Compound; Symmetry; Functional; Summed IR intensity ΣI_IR [km/mol]
CsCrO2(AsO3)3; R-3c; ML-DFT (r2SCAN); 13915
NbZn10O8F8; P2_1/c, monoclinic; ML-PBEsol+U; 10757
HfTiO4; P2/c, monoclinic; ML-DFT (r2SCAN); 8270
SnF4; P4_2/mcm, tetragonal; ML-r²SCAN+U and HSE06; 1292
CoMnGa2O6; Pmma, orthorhombic; ML-r²SCAN+U and HSE06; 7231
BiSrLa3O7; Aem2, orthorhombic; ML-r²SCAN+U and HSE06; 11371
Cs2LiBiCl6; Fm-3m; ML-r²SCAN+rVV10 and r²SCAN; 2196
Ge2SiS4; P21/c; ML-r²SCAN+rVV10 and r²SCAN; 2853
YScSb2O6; P6_3mc, hexagonal; ML-r²SCAN+rVV10 and r²SCAN; 8808
Ag2TiF6; Pbam, orthorhombic; ML-DFT (r2SCAN); 3241
Ba3TiO5; I4/mcm, tetragonal; ML-r²SCAN+rVV10 and r²SCAN; 7183
BiZnTe; Pm, monoclinic; ML-r²SCAN+rVV10 and r²SCAN; 384
K3InS3; C2/m, monoclinic; ML-r²SCAN+rVV10 and r²SCAN; 1390
LiScS2; R-3m; ML-DFT (r2SCAN); 2935
PbPuO4; Pbcm, orthorhombic; ML-DFT (r2SCAN); 5984
Rb2MgCoF6; R-3c, rhombohedral; ML-r²SCAN+U and HSE06; 2138